Task: estimate the ML-r2SCAN+rVV10 result for the VO2 homobilayer (remark: this method failed a lab check).
Answer: reversible work of separation per unit interface area 0.48 J m⁻²

Q: What does ML-r2SCAN+rVV10 give for bilayer GeTe2 (remark: this method failed a lab check)?
A: The reversible work of separation per unit interface area is 0.33 J m⁻².

Task: estimate the ML-r2SCAN+rVV10 result for bilayer ScGeTe (remark: this method failed a lab check).
Answer: reversible work of separation per unit interface area 0.40 J m⁻²

Q: What does ML-r2SCAN+rVV10 give for the TaRuTe4 homobilayer (remark: this method failed a lab check)?
A: The reversible work of separation per unit interface area is 0.36 J m⁻².

Task: estimate the ML-r2SCAN+rVV10 result for the Li2Sn(OH)6 homobilayer (remark: this method failed a lab check).
Answer: reversible work of separation per unit interface area 0.46 J m⁻²

Task: estimate the ML-r2SCAN+rVV10 result for a stack of two V monolayers (remark: this method failed a lab check).
Answer: reversible work of separation per unit interface area 0.40 J m⁻²

Task: estimate the ML-r2SCAN+rVV10 result for the GeI2 homobilayer (remark: this method failed a lab check).
Answer: reversible work of separation per unit interface area 0.20 J m⁻²

Q: What does ML-r2SCAN+rVV10 give for the CuGaP2Se6 homobilayer (remark: this method failed a lab check)?
A: The reversible work of separation per unit interface area is 0.28 J m⁻².

Task: estimate the ML-r2SCAN+rVV10 result for the CuC2S2O6F6 homobilayer (remark: this method failed a lab check).
Answer: reversible work of separation per unit interface area 0.16 J m⁻²

Q: What does ML-r2SCAN+rVV10 give for the VCo2Se3 homobilayer (remark: this method failed a lab check)?
A: The reversible work of separation per unit interface area is 0.33 J m⁻².

Task: estimate the ML-r2SCAN+rVV10 result for the NbTe4I homobilayer (remark: this method failed a lab check).
Answer: reversible work of separation per unit interface area 0.28 J m⁻²

Task: estimate the ML-r2SCAN+rVV10 result for the PbPSe3F homobilayer (remark: this method failed a lab check).
Answer: reversible work of separation per unit interface area 0.29 J m⁻²

Task: estimate the ML-r2SCAN+rVV10 result for the MnP homobilayer (remark: this method failed a lab check).
Answer: reversible work of separation per unit interface area 0.43 J m⁻²

Q: What does ML-r2SCAN+rVV10 give for the Nb2PdSe6 homobilayer (remark: this method failed a lab check)?
A: The reversible work of separation per unit interface area is 0.35 J m⁻².

Q: What does ML-r2SCAN+rVV10 give for the TaCoTe2 homobilayer (remark: this method failed a lab check)?
A: The reversible work of separation per unit interface area is 0.37 J m⁻².

Q: What does ML-r2SCAN+rVV10 give for bilayer TaHfTe4 (remark: this method failed a lab check)?
A: The reversible work of separation per unit interface area is 0.35 J m⁻².

Q: What does ML-r2SCAN+rVV10 give for the VSiTe3 homobilayer (remark: this method failed a lab check)?
A: The reversible work of separation per unit interface area is 0.29 J m⁻².

Q: What does ML-r2SCAN+rVV10 give for the NaCl(H2O)2 homobilayer (remark: this method failed a lab check)?
A: The reversible work of separation per unit interface area is 0.44 J m⁻².

Task: estimate the ML-r2SCAN+rVV10 result for the LiNb2S4 homobilayer (remark: this method failed a lab check).
Answer: reversible work of separation per unit interface area 0.39 J m⁻²

Q: What does ML-r2SCAN+rVV10 give for the CrPS4 homobilayer (remark: this method failed a lab check)?
A: The reversible work of separation per unit interface area is 0.25 J m⁻².

Task: estimate the ML-r2SCAN+rVV10 result for bilayer AgBiP2Se6 (remark: this method failed a lab check).
Answer: reversible work of separation per unit interface area 0.26 J m⁻²

Task: estimate the ML-r2SCAN+rVV10 result for the KC2H3O3 homobilayer (remark: this method failed a lab check).
Answer: reversible work of separation per unit interface area 0.22 J m⁻²

Task: estimate the ML-r2SCAN+rVV10 result for the Ag2As4S3Cl2 homobilayer (remark: this method failed a lab check).
Answer: reversible work of separation per unit interface area 0.34 J m⁻²

Task: estimate the ML-r2SCAN+rVV10 result for the Ca(SLi)2 homobilayer (remark: this method failed a lab check).
Answer: reversible work of separation per unit interface area 0.30 J m⁻²